Estimated by a model fitted to DFT

ML-estimated DFT-HSE06 predicts that a Se substitutional on O complexed with a S substitutional on O in bixbyite diindium trioxide (space group No. 206) has a complex binding energy ((S<sub>O</sub>–Se<sub>O</sub>) (q = +2) from S<sub>O</sub> (q = +2) + Se<sub>O</sub> (q = 0), energy cost of separating the pair) of 0.68 eV.

ML-predicted DFT-HSE06 gives a N substitutional on O complexed with a Mg substitutional on Ge in α-quartz germanium(IV) oxide (remark: shallow levels aren't counted) an E(+/2+) - E<sub>VBM</sub> of 1.75 eV.

estimated DFT-HSE06 gives a W substitutional on Mo complexed with a Nb substitutional on Mo in 2H-moly disulfide (space group No. 194) a complex binding energy (neutral defects, energy cost of separating the pair) of -0.13 eV.

ML-estimated DFT-HSE06 gives Ga on Al's site next to Mn on Al's site in wurtzite AlN (space group P63mc) (remark: shallow levels aren't counted) an E(+/2+) - E<sub>VBM</sub> of 0.68 eV.

ML-DFT-r2SCAN gives Al diffusing interstitially in SiO<sub>2</sub> (silicon(IV) oxide) (space group No. 154) (α-quartz, charge state 0) a migration barrier of 1.11 eV.

ML-DFT-HSE06 predicts that a vacancy of Zr next to interstitial vanadium (V, which isn't a vacancy) in monoclinic ZrO2 (space group P21/c) has a complex binding energy ((V<sub>Zr</sub>–vanadium<sub>i</sub>) (q = -3) from V<sub>Zr</sub> (q = -4) + vanadium<sub>i</sub> (q = +1), energy cost of separating the pair) of 2.78 eV.

ML-DFT-HSE06 gives a vanadium substitutional on Si complexed with a Nb substitutional on Si in 4H-carborundum a complex binding energy ((Nb<sub>Si</sub>–vanadium<sub>Si</sub>) (q = -2) from Nb<sub>Si</sub> (q = -1) + vanadium<sub>Si</sub> (q = -1), energy cost of separating the pair) of -0.03 eV.

ML-estimated DFT-HSE06 gives substitutional Se complexed with substitutional B in C (carbon) (space group No. 227) a complex binding energy (neutral defects, energy cost of separating the pair) of 5.11 eV.

surrogate DFT-HSE06 gives a N interstitial complexed with a K substitutional on Hf in HfSiO<sub>4</sub> (hafnium(IV) silicate) (space group No. 141) (remark: shallow levels aren't counted) an E(−/0) - E<sub>VBM</sub> of 1.65 eV.

ML-predicted DFT-HSE06 gives a P substitutional on O complexed with a F substitutional on O in monoclinic hafnium(IV) oxide (remark: shallow levels aren't counted) an E(0/2+) - E<sub>VBM</sub> of 2.26 eV.

ML-predicted DFT-HSE06 predicts that F on N's site next to interstitial Ni in wurtzite GaN (space group P63mc) has a complex binding energy (neutral defects, energy cost of separating the pair) of 0.75 eV.

estimated DFT-HSE06 gives substitutional O complexed with substitutional In in diamond cubic elemental silicon (remark: shallow levels aren't counted) an E(−/0) - E<sub>VBM</sub> of 0.99 eV.

estimated DFT-HSE06 predicts that Ba on Ga's site next to Ga on Zn's site in InGaZnO4 (space group P2/m) (an ordered alloy) has a complex binding energy ((Ba<sub>Ga</sub>–Ga<sub>Zn</sub>) (q = +2) from Ba<sub>Ga</sub> (q = +1) + Ga<sub>Zn</sub> (q = +1), energy cost of separating the pair) of -0.14 eV.

ML-DFT-HSE06 gives the Sr–vacancy pair moving on the Ga sublattice in GaAs (gallium monoarsenide) (space group No. 216) (zinc-blende, charge state -4) a migration barrier of 2.4 eV.

ML-estimated DFT-r2SCAN predicts that the Be–vacancy pair moving on the B sublattice in BAs (boron monoarsenide) (space group No. 216) (zinc-blende, charge state -2) has a migration barrier of 3.36 eV.

surrogate DFT-HSE06 gives an O self-interstitial complexed with a F interstitial in beta-gallium sesquioxide (remark: shallow levels aren't counted) an E(0/+) - E<sub>VBM</sub> of 0.98 eV.